Surrogate-model predictions

[ML-estimated HSE06 hybrid DFT] cubic O3Sc2, Si at the O position next to an interstitial Cr atom (remark: shallow levels aren't counted): charge-state transition level (+8/+6) under the CBM = 4.02 eV
[ML-estimated HSE06 hybrid DFT] zinc-blende GaAs (F-43m), Cu on Ga's site next to La on Ga's site: binding energy Eb for (Cu_Ga–La_Ga) (q = -2) formed from Cu_Ga (q = -2) + La_Ga (q = 0) (energy cost of separating the pair) = 0.12 eV
[surrogate HSE06 hybrid DFT] alpha-Al2O3 (R-3c), As on Al's site next to interstitial vanadium (V, which isn't a vacancy) (remark: shallow levels aren't counted): charge-state transition level (+2/+1) under the CBM = 4.21 eV
[ML-HSE06 hybrid DFT] garnet Al5O12Y3, interstitial Be (Be_i) diffusion, q=+2: migration barrier = 0.78 eV
[estimated r2SCAN meta-GGA] Ge (Fd-3m), Te migration by the vacancy mechanism, diamond-cubic, on Ge's site, paired with a vacancy of Ge, charge 0: migration barrier = 1.3 eV
[surrogate HSE06 hybrid DFT] 3C-CSi (F-43m), interstitial Co atom next to an interstitial F atom: binding energy Eb for (Co_i–F_i) (q = 0) formed from Co_i (q = +1) + F_i (q = -1) (energy cost of separating the pair) = 0.86 eV
[estimated HSE06 hybrid DFT] c-Si, substitutional vanadium next to substitutional Zn: binding energy Eb for (vanadium_Si–Zn_Si) (q = +1) formed from vanadium_Si (q = +1) + Zn_Si (q = 0) (energy cost of separating the pair) = 1.01 eV
[estimated HSE06 hybrid DFT] zinc-blende CdTe (F-43m), Br on Te's site next to Zr on Cd's site: binding energy Eb for neutral pair from neutral constituents (energy cost of separating the pair) = 0.39 eV
[surrogate HSE06 hybrid DFT] monoclinic ordered Hf0.5Zr0.5O2 (Pc), B at the Zr position next to La at the Hf position, alloy in an ordered configuration (remark: shallow levels aren't counted): charge-state transition level (+1/0) referenced to the VBM = 0.73 eV
[ML-predicted r2SCAN meta-GGA] tetragonal OSn, interstitial Fe (Fe_i) diffusion, q=+3: migration barrier = 0.72 eV
[ML-predicted HSE06 hybrid DFT] baddeleyite-type HfO2, As at the Hf position next to N at the O position: binding energy Eb for (As_Hf–N_O) (q = +5) formed from As_Hf (q = +1) + N_O (q = +4) (energy cost of separating the pair) = 0.25 eV
[ML-HSE06 hybrid DFT] wurtzite GaN (P63mc), S on N's site next to interstitial Cl: binding energy Eb for Fermi level at the conduction band minimum (energy cost of separating the pair) = 0.58 eV
[ML-predicted HSE06 hybrid DFT] bixbyite O3Y2, Cd at the Y position next to Nb at the Y position: binding energy Eb for (Cd_Y–Nb_Y) (q = -3) formed from Cd_Y (q = -3) + Nb_Y (q = 0) (energy cost of separating the pair) = 0.45 eV
[surrogate HSE06 hybrid DFT] α-quartz O2Si (P3_221), interstitial F atom next to an interstitial Na atom (remark: shallow levels aren't counted): charge-state transition level (+1/0) under the CBM = 6.89 eV
[surrogate HSE06 hybrid DFT] anatase O2Ti, Ca at the Ti position next to Ga at the Ti position (remark: shallow levels aren't counted): charge-state transition level (-1/-3) referenced to the VBM = 1.51 eV
[ML-HSE06 hybrid DFT] cuprite (Cu2O), Ga at the Cu position next to an O vacancy: binding energy Eb for neutral pair from neutral constituents (energy cost of separating the pair) = 0.18 eV
[estimated HSE06 hybrid DFT] h-BN (P63/mmc), Sb on B's site next to a vacancy of N (remark: shallow levels aren't counted): charge-state transition level (-1/-2) referenced to the VBM = 5.52 eV
[surrogate HSE06 hybrid DFT] wurtzite BeO, As at the O position next to Ca at the Be position (remark: shallow levels aren't counted): charge-state transition level (+2/+1) referenced to the VBM = 1.79 eV
[estimated HSE06 hybrid DFT] rhombohedral LaAlO3 (R-3c), In on La's site next to a vacancy of La: binding energy Eb for (In_La–V_La) (q = -3) formed from In_La (q = 0) + V_La (q = -3) (energy cost of separating the pair) = 0.11 eV
[ML-HSE06 hybrid DFT] baddeleyite (O2Zr), B at the Zr position next to Sc at the Zr position (remark: shallow levels aren't counted): charge-state transition level (+1/0) under the CBM = 4.46 eV
[estimated HSE06 hybrid DFT] wurtzite OZn (P6_3mc), Be at the Zn position next to an O vacancy: binding energy Eb for (Be_Zn–V_O) (q = +2) formed from Be_Zn (q = 0) + V_O (q = +2) (energy cost of separating the pair) = 0.64 eV
[ML-estimated HSE06 hybrid DFT] wurtzite AlN (P63mc), Ge on Al's site next to Mn on Al's site: binding energy Eb for (Ge_Al–Mn_Al) (q = +2) formed from Ge_Al (q = +1) + Mn_Al (q = +1) (energy cost of separating the pair) = -0.46 eV
[surrogate HSE06 hybrid DFT] hafnon (HfO4Si), Be at the Si position next to C at the O position: binding energy Eb for neutral pair from neutral constituents (energy cost of separating the pair) = 5.78 eV
[ML-predicted HSE06 hybrid DFT] beta-N4Si3, C at the N position next to In at the Si position: binding energy Eb for neutral pair from neutral constituents (energy cost of separating the pair) = 1.69 eV
[surrogate HSE06 hybrid DFT] molybdenite (MoS2) (P6_3/mmc), P at the Mo position next to Sb at the Mo position: binding energy Eb for Fermi level in the middle of the gap (energy cost of separating the pair) = -0.28 eV
[ML-predicted HSE06 hybrid DFT] zinc-blende AlAs (F-43m), Ca on Al's site next to a vacancy of As (remark: shallow levels aren't counted): charge-state transition level (-1/-2) referenced to the VBM = 1.78 eV
[ML-estimated HSE06 hybrid DFT] tungstenite (S2W) (P6_3/mmc), S-on-W antisite defect next to a W vacancy: binding energy Eb for (S_W–V_W) (q = -3) formed from S_W (q = -1) + V_W (q = -2) (energy cost of separating the pair) = 0.27 eV
[ML-estimated HSE06 hybrid DFT] diamond (C), substitutional Co next to an interstitial H atom (remark: shallow levels aren't counted): charge-state transition level (-1/-2) referenced to the VBM = 5.08 eV
[estimated HSE06 hybrid DFT] β-Ga2O3 (C2/m), interstitial Ga next to interstitial O (remark: shallow levels aren't counted): charge-state transition level (+3/+1) referenced to the VBM = 1.72 eV
[ML-predicted HSE06 hybrid DFT] zinc-blende TeZn, P at the Te position next to Ti at the Zn position: binding energy Eb for (P_Te–Ti_Zn) (q = 0) formed from P_Te (q = -1) + Ti_Zn (q = +1) (energy cost of separating the pair) = 0.56 eV
[estimated HSE06 hybrid DFT] cubic In2O3, Y at the In position next to Zn at the In position: binding energy Eb for (Y_In–Zn_In) (q = +1) formed from Y_In (q = 0) + Zn_In (q = +1) (energy cost of separating the pair) = 0.15 eV
[surrogate r2SCAN meta-GGA] Cu (Fm-3m), Sr migration by the vacancy mechanism, fcc, on Cu's site, paired with a vacancy of Cu: migration barrier = 1.41 eV